| Crystal | Symmetry | Theory | Spacing between the uppermost valence band and the next one of like spin [eV] |
|---|---|---|---|
| K2YNpSe4 | P2/m | ML-r2SCAN+rVV10 | 0.117 |
| triclinic Ti4Mn2Fe3RhO15 | P-1, #2 | ML-r2SCAN+U | 0.035 |
| orthorhombic copper magnesium fluoride (Cu2MgF6) | Pnnm, #58 | ML-r2SCAN | 0.003 |
| monoclinic yttrium nickel palladium oxide (Y2NiPdO6) | C2/m, #12 | ML-r2SCAN+U | 0.257 |
| monoclinic Re2NS2Cl11 | C2/c, #15 | ML-r2SCAN+rVV10 | 0.003 |
| trigonal Ra2FeSiAsO8 | P-3, #147 | ML-r2SCAN+U | 0.012 |
| monoclinic zinc bismuth iron oxide (ZnBiFe2O5) | Cc, #9 | ML-r2SCAN+U | 0.023 |
| trigonal barium cobalt fluoride (BaCo2F6) | P-31m, #162 | ML-r2SCAN+U | 0.007 |
| V6Co9Ni2P2O31 | Pmc21 | ML-r2SCAN+U | 0.018 |
| triclinic Cs3Ca3GdV2O14 | P-1, #2 | ML-r2SCAN | 0.030 |
| MnSeF2 | P21/c | ML-r2SCAN+U | 0.011 |
| triclinic zinc cobalt manganese oxide (ZnCo5MnO12) | P1, #1 | ML-r2SCAN+U+rVV10 | 0.067 |
| hexagonal PrNd3Mg2Ni2O12 | P63mc, #186 | ML-r2SCAN | 0.001 |
| monoclinic rubidium manganese indium chloride (RbMnInCl4) | P21/m, #11 | ML-r2SCAN+U+rVV10 | 0.022 |
| cubic magnesium manganese selenide (MgMn3Se4) | Fd-3m, #227 | ML-r2SCAN+rVV10 | 0.004 |
| orthorhombic magnesium zinc manganese oxide (Mg14ZnMnO16) | Pmmm, #47 | ML-r2SCAN+U | 0.169 |
| monoclinic calcium lutetium molybdenum oxide (Ca2LuMoO6) | P21/c, #14 | ML-r2SCAN+U | 0.000 |
| Pb3W2MoO9 | P63/mmc | ML-r2SCAN+U | 0.017 |
| Ba7FeSi4O16 | P-1 | ML-r2SCAN+U | 1.180 |
| hexagonal VIn2AsO6 | P63cm, #185 | ML-r2SCAN+U | 0.003 |
| monoclinic potassium vanadium oxide (KV6O11) | P21, #4 | ML-r2SCAN+U | 0.007 |
| monoclinic MnVZn2P4O12 | C2/m, #12 | ML-r2SCAN+U | 0.029 |
| Ca3Ni4Bi4Mo3O19 | P-1 | ML-r2SCAN+U | 0.045 |
| orthorhombic cerium tin oxide (Ce2Sn3O9) | Pca21, #29 | ML-r2SCAN+U | 0.000 |
| monoclinic Co2OF5 | Pc, #7 | ML-r2SCAN+U | 0.031 |
| monoclinic FeNbO2F4 | P21/c, #14 | ML-r2SCAN+U | 0.003 |
| orthorhombic strontium lanthanum manganese oxide (SrLa2MnO6) | Cmcm, #63 | ML-r2SCAN+U | 0.009 |
| orthorhombic Ra2Sc3Fe3Se2O8 | Pbam, #55 | ML-r2SCAN | 0.004 |
| rhombohedral Rb3Na3CuB4O10 | R3, #146 | ML-r2SCAN | 0.382 |
| rhombohedral Cu3Zn(OH)6I2 | R-3m, #166 | ML-r2SCAN | 0.017 |
| monoclinic CaV3O(AsO4)3 | P21/m, #11 | ML-r2SCAN+U | 0.004 |
| orthorhombic CaMnO(SeO3) | P212121, #19 | ML-r2SCAN+U | 0.002 |